Estimates from a network trained on simulations for materials that may not exist (not first-principles results).

| crystal | method | predicted second layer's gap [eV] |
|---|---|---|
| Al₀.₄₃₇₅Ga₀.₅₆₂₅N/In₀.₀₆₂₅Al₀.₂₅Ga₀.₆₈₇₅N heterojunction, strained to GaN (0001) | ML-HSE06 + SOC | 3.45 |
| In0.125Ga0.875As0.4375P0.5625/InAs on In0.1875Al0.8125As(001) | ML-HSE06 + SOC | 0.354 |
| InAs/In0.6875Al0.125Ga0.1875As on GaSb(001) | ML-HSE06 + SOC | 0.409 |
| Si₀.₁₂₅Ge₀.₈₇₅/In₀.₅Al₀.₅As heterojunction, strained to GaAs (001) | ML-HSE06 + SOC | 1.50 |
| In₀.₆₈₇₅Al₀.₃₁₂₅P₀.₈₇₅Sb₀.₁₂₅/In₀.₁₂₅Al₀.₇₅Ga₀.₁₂₅As heterojunction, strained to InP (110) | ML-HSE06 + SOC | 1.65 |
| MgS₀.₃₁₂₅Se₀.₆₈₇₅/Al₀.₅₆₂₅Ga₀.₄₃₇₅As₀.₃₇₅Sb₀.₆₂₅ heterojunction, strained to InP (001) | ML-HSE06 + SOC | 1.40 |
| Zn₀.₃₇₅Cd₀.₆₂₅Se/InP heterojunction, strained to GaAs (001) | ML-HSE06 + SOC | 1.42 |
| AlAs₀.₅₆₂₅P₀.₄₃₇₅/InP heterojunction, strained to GaAs (110) | ML-HSE06 + SOC | 1.39 |
| Si₀.₈₇₅Sn₀.₁₂₅/Si₀.₇₈₁₂₅Ge₀.₂₁₈₇₅ heterojunction, strained to Si₀.₀₆₂₅Ge₀.₉₃₇₅ (001) | ML-HSE06 + SOC | 0.576 |
| In₀.₆₈₇₅Ga₀.₃₁₂₅As/In₀.₂₅Al₀.₇₅As₀.₇₅Sb₀.₂₅ heterojunction, strained to CdTe (001) | ML-HSE06 + SOC | 0.511 |
| Ge/Si₀.₁₅₆₂₅Ge₀.₇₈₁₂₅Sn₀.₀₆₂₅ heterojunction, strained to Si₀.₈₁₂₅Ge₀.₁₈₇₅ (001) | ML-HSE06 + SOC | 0.493 |
| In₀.₄₃₇₅Ga₀.₅₆₂₅As/Hg₀.₆₂₅Zn₀.₃₇₅S₀.₇₅Te₀.₂₅ heterojunction, strained to GaSb (110) | ML-HSE06 + SOC | 0.413 |